Estimates for ideal, clean interfaces

- film of TaP (101) on Ba2Nb5O9 (001): surrogate r2SCAN+rVV10 work of separation 1.79 J/m²
- Imm2 Cu2SnTe3(010) on Fm-3m NiSi2(110): surrogate r2SCAN+rVV10 work of separation 0.86 J/m²
- film of Na (110) on Er2O2Se (0001): surrogate r2SCAN+rVV10 (remark: this method failed a lab check: work of separation) work of separation 0.76 J/m²
- film of Tm2O2S (0001) on 6H SiC (0001)B: surrogate r2SCAN+rVV10 work of separation 1.91 J/m²
- film of FePt (001) on Al (111): surrogate r2SCAN+rVV10 work of separation 4.63 J/m²
- Ca (111)/NbC (001) (rock salt type) stack: surrogate r2SCAN+rVV10 (remark: this method has passed no lab check, and failed one on pairs that react) work of separation 1.88 J/m²
- film of Ti5Se4 (110) on K2S (111): surrogate r2SCAN+rVV10 (remark: this method failed a lab check: work of separation) work of separation 0.39 J/m²
- film of ZrTe3 (10-1) on Zr5Ge3 (10-10): surrogate r2SCAN+rVV10 work of separation 2.48 J/m²
- film of ZrAl3 (001) on Pd3Sn (100): surrogate r2SCAN+rVV10 work of separation 5.27 J/m²
- Ga (010)/RhSi (110) (FeSi type) stack: surrogate r2SCAN+rVV10 (remark: this method has passed no lab check, and failed one on pairs that react) work of separation 2.14 J/m²
- film of SrAg5 (0001) on HfB2 (0001): surrogate r2SCAN+rVV10 work of separation 3.68 J/m²
- film of FePd (101) on BaAl2O4 (0001): surrogate r2SCAN+rVV10 (remark: this method failed a lab check: work of separation) work of separation 1.74 J/m²
- film of hexagonal MoTe2 (0001) on BAs (111)A: surrogate r2SCAN+rVV10 work of separation 0.3 J/m²
- P63/mmc Mg(0001) on Fm-3m Yb(100): surrogate r2SCAN+rVV10 work of separation 1.42 J/m²
- I4/mmm TiGa3(112) on P6222 TaGe2(10-11): surrogate r2SCAN+rVV10 work of separation 2.35 J/m²
- film of KAgO (101) on SnSe (111) [Cmcm]: surrogate r2SCAN+rVV10 work of separation 0.55 J/m²
- film of BaH2 (001) on BaCu2S2 (101): surrogate r2SCAN+rVV10 work of separation 1.04 J/m²
- film of Pt2Si (100) on FePt (101): surrogate r2SCAN+rVV10 work of separation 3.25 J/m²
- film of HfW2 (111) on WSi2 (110): surrogate r2SCAN+rVV10 work of separation 5.09 J/m²
- Fm-3m Rh(110) on Fm-3m VN(100): surrogate r2SCAN+rVV10 work of separation 2.87 J/m²
- Ce (001)/KMgF3 (110) (cubic perovskite type) stack: surrogate r2SCAN+rVV10 (remark: this method failed a lab check: a work of adhesion's change between two substrates) work of separation 0.94 J/m²
- Fm-3m VH2(110) on Fm-3m ThGe(100): surrogate r2SCAN+rVV10 work of separation 2.48 J/m²
- Pm-3m ErMg(111) on Pm-3m ZrRu(110): surrogate r2SCAN+rVV10 work of separation 3.03 J/m²
- film of LuMg (110) on Sr2PdO3 (001): surrogate r2SCAN+rVV10 (remark: this method failed a lab check: work of separation) work of separation 1.56 J/m²
- film of Mg (10-10) on rhombohedral Ga2O3 (10-11): surrogate r2SCAN+rVV10 (remark: this method failed a lab check: work of separation) work of separation 2.43 J/m²
- film of tetragonal PbTiO3 (100) on NdS2 (100): surrogate r2SCAN+rVV10 work of separation 1.6 J/m²
- Pm-3n Nb3Te(111) on P-3m1 SrZn2As2(0001): surrogate r2SCAN+rVV10 (remark: this method failed a lab check: work of separation) work of separation 2.73 J/m²
- film of RbDyO2 (10-14) on Cu3TaS4 (110): surrogate r2SCAN+rVV10 work of separation 0.98 J/m²
- film of FePd (001) on IrO2 (100): surrogate r2SCAN+rVV10 work of separation 5.14 J/m²
- film of VB2 (10-12) on hexagonal MoTe2 (0001): surrogate r2SCAN+rVV10 (remark: this method failed a lab check: work of separation) work of separation 1.14 J/m²
- film of Nb (110) on Y2C3 (110): surrogate r2SCAN+rVV10 work of separation 3.14 J/m²
- film of Cr3C2 (001) on LiH (100): surrogate r2SCAN+rVV10 (remark: this method failed a lab check: work of separation) work of separation 1.98 J/m²